Machine-learning estimates, not calculations

PtCoO2(01-12) (R-3m) grown on Hf(10-11) (P63/mmc) | ML-estimated r²SCAN+rVV10 | work of separation: 4.69 J m-2
NaRhO2(0001) (R-3m) grown on K3OI(100) (Pm-3m) | ML-estimated r²SCAN+rVV10 | work of separation: 1.05 J m-2
MnAl(001) (P4/mmm) grown on Mo2B(211) (I4/mcm) | ML-estimated r²SCAN+rVV10 | work of separation: 4.34 J m-2
LaTe(100) (Fm-3m) grown on PbSe(100) (Fm-3m) | ML-estimated r²SCAN+rVV10 (remark: this method failed a lab check: work of separation) | work of separation: 1.2 J m-2
CuTe(001) (Pmmn) grown on YAlO3(100) (Pnma) | ML-estimated r²SCAN+rVV10 (remark: this method failed a lab check: work of separation) | work of separation: 0.37 J m-2
P-3m1 Zr5Te6(11-20) on Pm-3n Mo3Si(100) | ML-estimated r²SCAN+rVV10 | work of separation: 2.88 J m-2
TiB2(0001) (P6/mmm) grown on Tl2O(0001) (R-3m) | ML-estimated r²SCAN+rVV10 (remark: this method failed a lab check: work of separation) | work of separation: 1.76 J m-2
Pd(111) on TiSi(210) (FeB structure) | ML-estimated r²SCAN+rVV10 (remark: this method has passed no lab check, and failed one on pairs that react) | work of separation: 4.13 J m-2
CoSn2(101) (I4/mcm) grown on TeO3(01-12) (R-3c) | ML-estimated r²SCAN+rVV10 (remark: this method failed a lab check: work of separation) | work of separation: 2.49 J m-2
Al(111) coating on Nb2O5(110) (B-type pentoxide structure) | ML-estimated r²SCAN+rVV10 (remark: this method failed a lab check: a work of adhesion's change between two substrates) | work of separation: 1.26 J m-2
SrAg5(0001) (P6/mmm) grown on NiB(111) (Cmcm) | ML-estimated r²SCAN+rVV10 | work of separation: 2.31 J m-2
FePt(101) (P4/mmm) grown on LaSeF(0001) (P63/mmc) | ML-estimated r²SCAN+rVV10 (remark: this method failed a lab check: work of separation) | work of separation: 0.95 J m-2
TiSi2(010) (Fddd) grown on Bi2Se3(0001) (R-3m) | ML-estimated r²SCAN+rVV10 (remark: this method failed a lab check: work of separation) | work of separation: 0.69 J m-2
MoP2(111) (Cmc21) grown on TiAl3(001) (I4/mmm) | ML-estimated r²SCAN+rVV10 | work of separation: 3.34 J m-2
Pnma Cr3C2(001) on Pnma Ni2Si(001) | ML-estimated r²SCAN+rVV10 | work of separation: 4.29 J m-2
NiSb(10-11) (P63/mmc) grown on Ni3Sn4(001) (C2/m) | ML-estimated r²SCAN+rVV10 | work of separation: 2.92 J m-2